# Machine-learning estimates for possibly hypothetical materials

Within ML-r2SCAN+U+rVV10, InTiF4 (P21/c) (for T = 300 K) is found to have a median relaxation time of heat-carrying phonons of 0.9 ps.
BiCoSbO6 (P42nm) (at 300 K) was studied in ML-r2SCAN+U, where its median relaxation time of heat-carrying phonons equals 21 ps.
Mg4NiO5 (C2/m) (at 300 K) was studied in ML-r2SCAN+U+rVV10, where its median relaxation time of heat-carrying phonons equals 15 ps.
Pu2Hf2I3Br9 (P-31m) (for T = 300 K) was studied in ML-r2SCAN+U+rVV10, where its median relaxation time of heat-carrying phonons equals 13 ps.
Within ML-r2SCAN+rVV10, Ba2SrBi2 (Cmc21) (at 300 K) is found to have a median relaxation time of heat-carrying phonons of 11 ps.
KVPS5 (C2/m) (for T = 300 K) was studied in ML-r2SCAN+rVV10, where its median relaxation time of heat-carrying phonons equals 2.8 ps.
Ag3CaNi3AlF14 (R-3m) (at 300 K) was studied in ML-DFT-r2SCAN, where its median relaxation time of heat-carrying phonons equals 1.9 ps.
Within ML-DFT-r2SCAN, LiMg6ScO8 (P4/mmm) (at 300 K) is found to have a median relaxation time of heat-carrying phonons of 14 ps.
Within ML-DFT-r2SCAN, Al15GdO24 (C2) (for T = 300 K) is found to have a median relaxation time of heat-carrying phonons of 14 ps.
MgGeRuO5 (C2/c) (for T = 300 K) was studied in ML-DFT-r2SCAN, where its median relaxation time of heat-carrying phonons equals 7 ps.
Within ML-DFT-r2SCAN, KNaSiO3 (Pna21) (at 300 K) is found to have a median relaxation time of heat-carrying phonons of 2.4 ps.
Within ML-DFT-r2SCAN, Ba3Sm4As2O14 (I41/a) (for T = 300 K) is found to have a median relaxation time of heat-carrying phonons of 10 ps.
Within ML-DFT-r2SCAN, NaAuSeO (Pmmm) (for T = 300 K) is found to have a median relaxation time of heat-carrying phonons of 6 ps.
Ga3TeAsF10 (Pbam) (for T = 300 K) was studied in ML-DFT-r2SCAN, where its median relaxation time of heat-carrying phonons equals 4.1 ps.
Within ML-DFT-r2SCAN, ZnAl2GeH4 (I-42m) (for T = 300 K) is found to have a median relaxation time of heat-carrying phonons of 31 ps.
YAgSeTe (Cmm2) (for T = 300 K) was studied in ML-DFT-r2SCAN, where its median relaxation time of heat-carrying phonons equals 10 ps.
Sc2VCl8 (C2/c) (for T = 300 K) was studied in ML-r2SCAN+U+rVV10, where its median relaxation time of heat-carrying phonons equals 6 ps.
Within ML-r2SCAN+rVV10, SrAc2Te4 (Pnma) (for T = 300 K) is found to have a median relaxation time of heat-carrying phonons of 10 ps.
CaCd2ZnSe4 (I-4) (for T = 300 K) was studied in ML-r2SCAN+rVV10, where its median relaxation time of heat-carrying phonons equals 15 ps.
KAgH6C8O8 (C2) (for T = 300 K) was studied in ML-DFT-r2SCAN, where its median relaxation time of heat-carrying phonons equals 1.9 ps.
BiPdInO4 (Imma) (at 300 K) was studied in ML-r2SCAN+U, where its median relaxation time of heat-carrying phonons equals 28 ps.
Within ML-r2SCAN+rVV10, Cs9AtO4 (Pbca) (for T = 300 K) is found to have a median relaxation time of heat-carrying phonons of 6 ps.
RhAlO3 (R-3c) (for T = 300 K) was studied in ML-DFT-r2SCAN, where its median relaxation time of heat-carrying phonons equals 22 ps.
Within ML-DFT-r2SCAN, YbAsO4 (I41/amd) (for T = 300 K) is found to have a median relaxation time of heat-carrying phonons of 13 ps.
Rb2B2Se3S (C2) (for T = 300 K) was studied in ML-DFT-r2SCAN, where its median relaxation time of heat-carrying phonons equals 2.8 ps.
Within ML-DFT-r2SCAN, RuZr3F15 (R-3c) (at 300 K) is found to have a median relaxation time of heat-carrying phonons of 4.1 ps.
Within ML-DFT-r2SCAN, BaRuO2(O2) (P-1) (for T = 300 K) is found to have a median relaxation time of heat-carrying phonons of 3.9 ps.
Within ML-r2SCAN+rVV10, Li3TaSe2S2 (Cmm2) (for T = 300 K) is found to have a median relaxation time of heat-carrying phonons of 24 ps.
Within ML-r2SCAN+rVV10, In7GaSb8 (F-43m) (for T = 300 K) is found to have a median relaxation time of heat-carrying phonons of 130 ps.
Within ML-r2SCAN+rVV10, Ca3Al3In7Te6Se12 (P4/nbm) (for T = 300 K) is found to have a median relaxation time of heat-carrying phonons of 15 ps.
KBa4Bi3O (I4/mcm) (for T = 300 K) was studied in ML-r2SCAN+rVV10, where its median relaxation time of heat-carrying phonons equals 15 ps.
Within ML-r2SCAN+rVV10, CaGaAlSe4 (P4/nbm) (at 300 K) is found to have a median relaxation time of heat-carrying phonons of 8 ps.